# Values estimated by a neural network for possibly hypothetical materials (not first-principles results)

1. amorphous Si0.63Mg0.31B0.06OxNy (N/(N+O) = 0.45): ML-r²SCAN with HSE06's shift (remark: a learned potential made the glass; this method failed a lab check) estimated optical band gap E_g from the Tauc plot 5.11 eV
2. amorphous As23Ge37Se40: ML-r²SCAN with HSE06's shift (remark: a learned potential made the glass; this method failed a lab check) estimated optical band gap E_g from the Tauc plot 0.92 eV
3. amorphous Y52Si34B14 oxide: ML-r²SCAN with HSE06's shift (remark: a learned potential made the glass; this method failed a lab check) estimated optical band gap E_g from the Tauc plot 6.19 eV
4. amorphous Ba0.63Si0.3Mg0.07O1.3: ML-r²SCAN with HSE06's shift (remark: a learned potential made the glass; this method failed a lab check) estimated optical band gap E_g from the Tauc plot 4.97 eV
5. amorphous Si0.64Al0.21B0.15OxNy (N/(N+O) = 0.72): ML-r²SCAN with HSE06's shift (remark: a learned potential made the glass; this method failed a lab check) estimated optical band gap E_g from the Tauc plot 4.74 eV
6. amorphous Al0.57P0.21Si0.12B0.1O1.77: ML-r²SCAN with HSE06's shift (remark: a learned potential made the glass; this method failed a lab check) estimated optical band gap E_g from the Tauc plot 6.68 eV
7. amorphous Fe71Hf20Zr9 oxide: ML-r²SCAN with HSE06's shift (remark: a learned potential made the glass; this method failed a lab check) estimated optical band gap E_g from the Tauc plot 4.04 eV
8. amorphous La64B20Zr16 oxide: ML-r²SCAN with HSE06's shift (remark: a learned potential made the glass; this method failed a lab check) estimated optical band gap E_g from the Tauc plot 5.29 eV
9. amorphous Ga5Ge13Sb11Te71: ML-r²SCAN with HSE06's shift (remark: a learned potential made the glass; this method failed a lab check) estimated optical band gap E_g from the Tauc plot 0.59 eV
10. amorphous Zr83Ti17 oxide: ML-r²SCAN with HSE06's shift (remark: a learned potential made the glass; this method failed a lab check) estimated optical band gap E_g from the Tauc plot 4.45 eV
11. amorphous S36Si21Sn43: ML-r²SCAN with HSE06's shift (remark: a learned potential made the glass; this method failed a lab check) estimated optical band gap E_g from the Tauc plot 0.58 eV
12. amorphous Si0.67Al0.23La0.1O1.835: ML-r²SCAN with HSE06's shift (remark: a learned potential made the glass; this method failed a lab check) estimated optical band gap E_g from the Tauc plot 6.69 eV
13. amorphous As30Sb41S29: ML-r²SCAN with HSE06's shift (remark: a learned potential made the glass; this method failed a lab check) estimated optical band gap E_g from the Tauc plot 0.62 eV
14. amorphous Zr0.69La0.31O1.845: ML-r²SCAN with HSE06's shift (remark: a learned potential made the glass; this method failed a lab check) estimated optical band gap E_g from the Tauc plot 5.19 eV
15. amorphous As7Ge10Te83: ML-r²SCAN with HSE06's shift (remark: a learned potential made the glass; this method failed a lab check) estimated optical band gap E_g from the Tauc plot 0.58 eV
16. amorphous Ge0.25Sb0.5Te0.25: ML-r²SCAN with HSE06's shift (remark: a learned potential made the glass; this method failed a lab check) estimated optical band gap E_g from the Tauc plot 0.27 eV